Estimated by a model fitted to DFT

Q: What does ML-r2SCAN+rVV10 give for I4/mcm Fe$_{2}$B (211) deposited on Cmcm ZrGe$_{2}$ (010)?
A: The work of separation is 3.24 J/m².

Task: estimate the ML-r2SCAN+rVV10 result for P-3m1 TiS2(0001) on R-3m KLuS2(10-11).
Answer: work of separation 0.29 J/m²